Estimates, from a fitted model

# ML-estimated temperature of fusion [K]; ML-estimated heat of formation [eV atom⁻¹]; ML-estimated linear thermal expansion coefficient [ppm/K]
Cu3Mg 1178 -0.09 18.5
CdGaSbS 1147 -0.46 7.0
EuSn2 1208 -0.66 17.5
CsBaF3 1282 -3.64 23.9
CaGe3Ir 1286 -0.54 12.8
H3ClO 294 -0.95 35.2
PtBr4 510 -0.36 29.3
TbLi 945 0.02 19.9
Nb2Fe3Ni12 1531 -0.19 11.0
FeSi2Al2 1234 -0.26 12.0
TlNi 1100 0.05 15.2
Rb2Si(AsS3)2 775 -0.80 29.5
KSn2 804 -0.26 28.1
K2Zn3AgAs3 1178 -0.45 23.0
CoSeCN 832 0.17 13.9
K3ScBr6 919 -2.02 31.9